| compound | space group | method | high-frequency dielectric constant ε_∞ |
|---|---|---|---|
| K2 O3 S1 | P-3 | ML-HSE06 hybrid DFT | 2.30 |